tantalum trialuminide/AlGaAs<sub>2</sub>(001)
functional: ML-r²SCAN with HSE06 band edges
remark: this method failed a lab check
n-type Schottky barrier height: 0.68 eV

magnesium diboride/c-BN(001)
functional: ML-r²SCAN with HSE06 band edges
remark: this method failed a lab check
n-type Schottky barrier height: 3.04 eV

purple plague/aluminum nitride (10-10)
functional: ML-r²SCAN with HSE06 band edges
remark: this method failed a lab check
n-type Schottky barrier height: 2.61 eV

YPd<sub>3</sub>/O-terminated diamond(111)
functional: ML-r²SCAN with HSE06 band edges
remark: this method failed a lab check
n-type Schottky barrier height: 4.31 eV

PtSb/In<sub>2</sub>AsP(001)
functional: ML-r²SCAN with HSE06 band edges
remark: this method failed a lab check
n-type Schottky barrier height: 0.05 eV

YIr/indium phosphide (110)
functional: ML-r²SCAN with HSE06 band edges
remark: this method failed a lab check
n-type Schottky barrier height: 0.16 eV

PdGa<sub>5</sub>/CdZnTe<sub>2</sub>(001)
functional: ML-r²SCAN with HSE06 band edges
remark: this method failed a lab check
n-type Schottky barrier height: 0.55 eV

niobium monoxide/AlGaAs<sub>2</sub>(001)
functional: ML-r²SCAN with HSE06 band edges
remark: this method failed a lab check
n-type Schottky barrier height: 1.06 eV

Hf<sub>5</sub>Ge<sub>3</sub>/β-Ga<sub>2</sub>O<sub>3</sub>(010)
functional: ML-r²SCAN with HSE06 band edges
remark: this method failed a lab check
n-type Schottky barrier height: 0.13 eV

yttrium monoselenide/c-BN(001)
functional: ML-r²SCAN with HSE06 band edges
remark: this method failed a lab check
n-type Schottky barrier height: 3.30 eV

purple plague/β-Ga<sub>2</sub>O<sub>3</sub>(-201)
functional: ML-r²SCAN with HSE06 band edges
remark: this method failed a lab check
n-type Schottky barrier height: -0.25 eV

PdSn/c-BN(001)
functional: ML-r²SCAN with HSE06 band edges
remark: this method failed a lab check
n-type Schottky barrier height: 3.27 eV

ErPt<sub>3</sub>/gallium nitride (10-10)
functional: ML-r²SCAN with HSE06 band edges
remark: this method failed a lab check; 4f levels left out
n-type Schottky barrier height: 1.17 eV

Ru<sub>2</sub>B<sub>3</sub>/silicon(001)
functional: ML-r²SCAN with HSE06 band edges
remark: this method failed a lab check
n-type Schottky barrier height: 0.52 eV

platinum digermanide/6H-SiC(0001)
functional: ML-r²SCAN with HSE06 band edges
remark: this method failed a lab check
n-type Schottky barrier height: 1.41 eV

Ti<sub>2</sub>In<sub>5</sub>/β-Ga<sub>2</sub>O<sub>3</sub>(100)
functional: ML-r²SCAN with HSE06 band edges
remark: this method failed a lab check
n-type Schottky barrier height: 0.32 eV

zirconium/AlGaN<sub>2</sub>(0001)
functional: ML-r²SCAN with HSE06 band edges
remark: this method failed a lab check
n-type Schottky barrier height: 1.39 eV

Mo<sub>3</sub>Ga/silicon(001)
functional: ML-r²SCAN with HSE06 band edges
remark: this method failed a lab check
n-type Schottky barrier height: 0.47 eV

ZrOs/InGaAs<sub>2</sub>(110)
functional: ML-r²SCAN with HSE06 band edges
remark: this method failed a lab check
n-type Schottky barrier height: -0.23 eV

Nb<sub>3</sub>Au/aluminum nitride (0001)
functional: ML-r²SCAN with HSE06 band edges
remark: this method failed a lab check
n-type Schottky barrier height: 2.49 eV

gadolinium hexaboride/silicon(001)
functional: ML-r²SCAN with HSE06 band edges
remark: this method failed a lab check; 4f levels left out
n-type Schottky barrier height: 0.35 eV

nickel/aluminum nitride (0001)
functional: ML-r²SCAN with HSE06 band edges
remark: this method failed a lab check
n-type Schottky barrier height: 3.12 eV

Au<sub>2</sub>Bi/zinc oxide (0001)
functional: ML-r²SCAN with HSE06 band edges
remark: this method failed a lab check
n-type Schottky barrier height: -0.23 eV

erbium antimonide/diamond(110)
functional: ML-r²SCAN with HSE06 band edges
remark: this method failed a lab check; 4f levels left out
n-type Schottky barrier height: 4.19 eV

RhTe on ZnO(0001)
functional: ML-r²SCAN with HSE06 band edges
remark: this method failed a lab check
n-type Schottky barrier height: -0.65 eV

VIr/diamond(110)
functional: ML-r²SCAN with HSE06 band edges
remark: this method failed a lab check
n-type Schottky barrier height: 4.25 eV

TaPd<sub>3</sub>/α-Ga<sub>2</sub>O<sub>3</sub>(0001)
functional: ML-r²SCAN with HSE06 band edges
remark: this method failed a lab check
n-type Schottky barrier height: 0.85 eV

LaNi<sub>3</sub>/zinc oxide (10-10)
functional: ML-r²SCAN with HSE06 band edges
remark: this method failed a lab check
n-type Schottky barrier height: -0.34 eV

platinum digermanide/gallium nitride (0001)
functional: ML-r²SCAN with HSE06 band edges
remark: this method failed a lab check
n-type Schottky barrier height: 1.23 eV

ScPd<sub>3</sub>/indium phosphide (110)
functional: ML-r²SCAN with HSE06 band edges
remark: this method failed a lab check
n-type Schottky barrier height: 0.28 eV

TaRh<sub>3</sub>/SiGe(110)
functional: ML-r²SCAN with HSE06 band edges
remark: this method failed a lab check
n-type Schottky barrier height: 0.76 eV

YIn/indium phosphide (001)
functional: ML-r²SCAN with HSE06 band edges
remark: this method failed a lab check
n-type Schottky barrier height: 0.02 eV